crystal  symmetry  system  method  remark  result
V4C2SbS  P-6m2  -  ML-DFT-r2SCAN  -  rigidity modulus 85 GPa
Cr4Ti2Si5  Ibam  -  ML-DFT-r2SCAN  -  formation energy -0.4 eV atom⁻¹
Ga4Mn4SrBa7O24  R3m  -  ML-DFT-r2SCAN  -  formation energy -2.4 eV atom⁻¹
Cs2AuVS4  Fddd  (001) surface  ML-r²SCAN+rVV10  -  valence band maximum below the vacuum level 4.1 eV
Cr2Ba2RbF11  I4/mmm  (103)-oriented surface, from the bulk band edges  ML-DFT-HSE06  -  valence band maximum below the vacuum level 7.7 eV
amorphous Li52Si27Hf21 oxide  -  -  ML-r²SCAN+rVV10  a learned potential made the glass  formation energy relative to the pure elements -3.0 eV atom⁻¹
CaPb2SnBr8  P2/m  (110) surface, from the bulk band edges  ML-r²SCAN+rVV10  -  valence band maximum below the vacuum level 6.3 eV
AlGaP (75% Al)/GaAsP (6.25% P) heterojunction, coherently strained to (001)-oriented GaP  -  -  ML-HSE06+SOC  this method failed a lab check  CBM of GaAs0.9375P0.0625 relative to Al0.75Ga0.25P 0.4 eV
amorphous Y0.6Al0.4O1.09N0.27 on monolayer WS2  -  -  ML-r²SCAN with hybrid band edges  a learned potential made the glass; this method failed a lab check  CBO (Y0.6Al0.4O1.09N0.27 minus WS2) 2.7 eV
NbFeLaBaO6  I-4  -  ML-DFT-HSE06  -  electronic dielectric constant 4.8
ScTlO2  R-3m  (0001)-oriented surface  ML-r²SCAN+rVV10  -  valence band maximum below the vacuum level 4.7 eV
ZnNi6CuO8  P4/mmm  -  ML-DFT-HSE06  -  electronic dielectric constant 5.3